## Ba2Ca4As3Bi3O18 (P-3m1)
ML-evGW0 results
predicted band gap: 4.17 eV

## Sm2Sn2O7 on top of 4H-SiC
ML-r2SCAN with hybrid band edges results
remark: a learned potential made the glass; this method failed a lab check; 4f levels left out
conduction band offset (Sm2Sn2O7 relative to 4H-SiC): -1.08 eV

## SnGeSe4 (Cmmm)
ML-DD-r2SCANH with spin-orbit coupling results
predicted band gap: 0.52 eV

## Hf(0001)/1L-arsenene
ML-r2SCAN+rVV10 with HSE06 band edges results
remark: this method failed a lab check
barrier height ΦBn: 1.07 eV

## Ge0.78125Si0.21875/Ge0.5Si0.5, coherently strained to (001)-oriented Ge
ML-HSE06+SOC results
remark: this method failed a lab check
valence band lineup (Si0.21875Ge0.78125 measured from Si0.5Ge0.5): 0.15 eV

## tetragonal Ga3Ni12Mg (P4/mmm), (001) face
ML-DFT-r2SCAN results
surface energy per unit area: 1.99 J/m2

## cubic InCuHf (F-43m), (210) face
ML-DFT-r2SCAN results
surface energy per unit area: 1.94 J/m2

## hexagonal Zn3TeSe2 (P63/m), absolute temperature 300 K
ML-r2SCAN+rVV10 results
monoisotopic lattice thermal conductivity: 8.1 W/m-K

## amorphous germanium-tellurium-selenium (34 at.% Ge, 17 at.% Te and 49 at.% Se)
ML-DFT-r2SCAN results
remark: a learned potential made the glass
static relative permittivity εr: 12.1

## a-Al-Si-La-O (cation ratio Al:Si:La = 55:37:8)
an ML model of a learned potential results
mass per unit volume: 2.95 g/cm3

## monoclinic Zr2Sc5B13 (Pm)
ML-DFT-r2SCAN results
predicted band gap: 0.00 eV

## monoclinic TiMg4HfCl12 (Pm)
ML-r2SCAN+U+rVV10 results
predicted band gap: 1.48 eV